Estimates, from a fitted model

Columns: ML-estimated band gap E_g [electronvolts]; ML-estimated bulk modulus [GPa]
Mo0.12Hf0.88S2 = 1.54, 39.7
ZrTi4Cr6Se28 = 0.40, 38.6
SrTa2Al2O9 = 4.58, 109
TbAgSe2 (R-3m, No. 166) = 1.69, 56
SnS1.9Se0.1 = 2.06, 30.7
In2Se2.66Te0.34 = 1.56, 26.5
Cu2CoSn0.22Ge0.78S4 = 1.60, 76
ZnGa2Se2Te2 = 1.98, 41.7
Al1.99Ga0.01O3 = 8.77, 251
Zn0.61Be0.39O = 4.60, 162
Rb2SnCl5.8Br0.2 = 4.21, 12.3
AgAuI4 = 0.92, 18.4
PdGeP = 0.84, 120
Ba3Sc3TiGa3S14 = 2.16, 49.5
TiTeN2O6 (Pnn2) = 3.23, 31.2
K3GeSe3 (R3m) = 2.54, 18.9